Output of a DFT surrogate for possibly hypothetical materials.

chromium trioxide (CrO$_3$) (#182) by ML-r2SCAN -> Debye temperature 320 K
Zn$_2$AuGeBa$_4$ (#121) by ML-r2SCAN+rVV10 -> Debye temperature 152 K
Lu3MoCo8 (Imm2) by ML-r2SCAN -> Debye temperature 278 K
AgCsFeSi$_4$O$_{10}$ (#2) by ML-r2SCAN+U -> Debye temperature 343 K
Ca$_8$Ti$_4$Zn$_{21}$Ir$_3$Rh$_4$ (#166) by ML-r2SCAN -> Debye temperature 307 K
Y2Ga3FeNi9Ru (P3m1) by ML-r2SCAN -> Debye temperature 386 K
Pd$_3$Li$_2$S$_2$ (#166) by ML-r2SCAN -> Debye temperature 277 K
La$_2$Lu$_2$Ca$_2$N (#139) by ML-r2SCAN -> Debye temperature 220 K
HfNBr (R-3m) by ML-r2SCAN+rVV10 -> Debye temperature 235 K
Ba$_2$HoReF$_6$ (#134) by ML-r2SCAN -> Debye temperature 265 K
LaZn$_2$CdAsPd$_2$ (#5) by ML-r2SCAN -> Debye temperature 228 K
Ta3Pt2 (P4/mbm) by ML-r2SCAN -> Debye temperature 300 K
FrLiS (P4/nmm) by ML-r2SCAN -> Debye temperature 180 K
Ba$_3$FeAg$_{15}$Bi$_2$ (#72) by ML-r2SCAN -> Debye temperature 172 K
Sr$_5$MgBi$_2$O$_{11}$ (#5) by ML-r2SCAN -> Debye temperature 379 K
Tb$_6$Ru$_2$Ag (#71) by ML-r2SCAN -> Debye temperature 183 K
La2Al13 (P-1) by ML-r2SCAN -> Debye temperature 365 K
Ba3ZnAlSb2 (Fdd2) by ML-r2SCAN -> Debye temperature 185 K
Pt$_6$InAl (#123) by ML-r2SCAN -> Debye temperature 284 K
LaSeS$_5$ (#1) by ML-r2SCAN+rVV10 -> Debye temperature 195 K
Cs$_2$AuTi$_9$N$_{12}$ (#2) by ML-r2SCAN -> Debye temperature 457 K
Ba$_5$I$_2$Bi (#140) by ML-r2SCAN -> Debye temperature 138 K
Bi$_4$Au$_2$Se$_6$O$_{25}$ (#4) by ML-r2SCAN -> Debye temperature 242 K
V$_2$BrClF$_4$ (#10) by ML-r2SCAN+U -> Debye temperature 288 K
KSrB$_5$Se$_9$ (#8) by ML-r2SCAN -> Debye temperature 190 K
Ti$_2$AlV$_2$Se$_4$ (#107) by ML-r2SCAN -> Debye temperature 377 K
InBi12As3 (P-3c1) by ML-r2SCAN+rVV10 -> Debye temperature 145 K
Ba$_2$RhZn$_3$Al$_4$ (#115) by ML-r2SCAN -> Debye temperature 267 K
La$_3$Y$_3$Ga$_2$N (#12) by ML-r2SCAN -> Debye temperature 248 K
TiP$_2$Se$_6$ (#146) by ML-r2SCAN+rVV10 -> Debye temperature 204 K
Ca$_2$GeZrO$_6$ (#14) by ML-r2SCAN+U -> Debye temperature 673 K
La$_4$As$_2$P (#63) by ML-r2SCAN+rVV10 -> Debye temperature 250 K